# ML estimates for known or invented materials (not calculations)

Task: estimate the ML-r2SCAN result for a (001)-oriented surface of Be3P2S8 (P-4n2) (from the bulk band edges).
Answer: valence band maximum below the vacuum level 6.29 eV